Surrogate-model predictions for possibly hypothetical materials (not simulated directly)

Formula & Space group & Functional & Single-crystal elastic constant C33 [GPa] \\
\hline
Ru$_4$Be$_3$Si & #123 & ML-r2SCAN & 404 \\
Sr$_2$CaIn$_3$Ag$_3$Se$_9$ & #11 & ML-r2SCAN & 73 \\
GdCuSn & #186 & ML-r2SCAN & 109 \\
CaGa$_{10}$IrRu$_2$ & #47 & ML-r2SCAN & 176 \\
ErMg$_3$ & #189 & ML-r2SCAN & 83 \\
AgPt$_5$Zn & #123 & ML-r2SCAN & 257 \\
Co$_2$SnSb & #187 & ML-r2SCAN & 206 \\
La5OAs4 & Immm & ML-r2SCAN & 136 \\